Machine-learning estimates, not calculations

Compound & Functional & Remark & Work of interfacial separation [J m⁻²] \\
\hline
Ba$_{2}$ZrO$_{4}$(001)/Sr$_{2}$TiO$_{4}$(001) interface & ML-predicted r2SCAN+rVV10 & - & 0.68 \\
Ag$_{2}$F(01$\bar{1}$1)/Pd(111) interface & ML-predicted r2SCAN+rVV10 & - & 2.13 \\
RbN$_{3}$(100)/MgTe(10$\bar{1}$0) interface & ML-predicted r2SCAN+rVV10 & - & 0.45 \\
ZrN(100)/ScSe(100) interface & ML-predicted r2SCAN+rVV10 & - & 0.83 \\
Ir(100)/LaTaO$_{4}$(001) interface & ML-predicted r2SCAN+rVV10 & this method failed a lab check: work of separation & 1.07 \\
Ta$_{4}$AlC$_{3}$(0001)/HfTe$_{5}$(010) interface & ML-predicted r2SCAN+rVV10 & - & 1.96 \\
V$_{2}$GaC(0001)/HfS$_{3}$(001) interface & ML-predicted r2SCAN+rVV10 & this method failed a lab check: work of separation & 3.38 \\
Pt$_{2}$Si(101)/Pt$_{3}$Ge$_{2}$(101) interface & ML-predicted r2SCAN+rVV10 & - & 2.28 \\
Ta$_{2}$AlC(0001)/PrHg(110) interface & ML-predicted r2SCAN+rVV10 & - & 2.92 \\
BeAl$_{2}$O$_{4}$(010)/TeO$_{2}$(101) interface & ML-predicted r2SCAN+rVV10 & - & 1.14 \\
ScPd$_{3}$(111)/WS$_{2}$(0001) interface & ML-predicted r2SCAN+rVV10 & this method failed a lab check: work of separation & 1.16 \\
Ca$_{3}$PN(100)/SiO$_{2}$(001) [I$\bar{4}$2d] interface & ML-predicted r2SCAN+rVV10 & - & 3.19 \\
Pm-3m LaCd(100) on Fd-3m Ge(100) & ML-predicted r2SCAN+rVV10 & this method failed a lab check: work of separation & 3.63 \\
WSi$_{2}$(101)/NdGa$_{2}$(10$\bar{1}$2) interface & ML-predicted r2SCAN+rVV10 & - & 2.59 \\
Rh(111)/cubic ZnS(100) interface & ML-predicted r2SCAN+rVV10 & this method failed a lab check: work of separation & 2.33 \\
Gd$_{2}$BiO$_{2}$(001)/HfRu(100) interface & ML-predicted r2SCAN+rVV10 & - & 3.45 \\